Estimates for ideal, clean interfaces

Task: estimate the estimated r2SCAN+rVV10 result for osmium(0001)/aluminium diboride-type yttrium diboride (10−11) (remark: this method has passed no lab check, and failed one on pairs that react).
Answer: interface separation energy 4.08 J/m^2

Q: What does estimated r2SCAN+rVV10 give for hexagonal magnesium diboride (0001) grown on rhombohedral NaHoS2(0001) (remark: this method failed a lab check: work of separation)?
A: The work of separation per unit area is 0.66 J/m^2.

Task: estimate the estimated r2SCAN+rVV10 result for Cmc21 MoP2(010) on P4/mcc TaTe4(100).
Answer: work of separation per unit area 0.49 J/m^2

Task: estimate the estimated r2SCAN+rVV10 result for orthorhombic Hf3AlN(001) grown on cubic hafnium carbide (100).
Answer: work of separation per unit area 2.93 J/m^2

Task: estimate the estimated r2SCAN+rVV10 result for rhombohedral Ti5Al2C3(0001) grown on orthorhombic hafnium pentatelluride (010).
Answer: work of separation per unit area 2.29 J/m^2

Task: estimate the estimated r2SCAN+rVV10 result for P63/mmc Pm(0001) on P63/mmc MoTe2(0001) (remark: this method failed a lab check: work of separation).
Answer: work of separation per unit area 1.86 J/m^2

Q: What does estimated r2SCAN+rVV10 give for orthorhombic indium(I) bromide (010) grown on orthorhombic GeAsSe(001)?
A: The work of separation per unit area is 0.28 J/m^2.

Task: estimate the estimated r2SCAN+rVV10 result for rhombohedral PdCoO2(0001) grown on monoclinic niobium ditelluride (20-1).
Answer: work of separation per unit area 2.43 J/m^2

Q: What does estimated r2SCAN+rVV10 give for I4/mmm In(001) on Fd-3m Lu2Ti2O7(100) (remark: this method failed a lab check: work of separation)?
A: The work of separation per unit area is 0.72 J/m^2.

Q: What does estimated r2SCAN+rVV10 give for hexagonal nickel nitride (0001) grown on cubic HfIr3(110)?
A: The work of separation per unit area is 4.82 J/m^2.

Q: What does estimated r2SCAN+rVV10 give for cubic thorium monoselenide (100) grown on monoclinic lutetium pyrosilicate (110) (remark: this method failed a lab check: work of separation)?
A: The work of separation per unit area is 0.81 J/m^2.

Q: What does estimated r2SCAN+rVV10 give for Al3Sc(111)/silica(101) (α-cristobalite type) (remark: this method failed a lab check: a work of adhesion's change between two substrates)?
A: The interface separation energy is 0.29 J/m^2.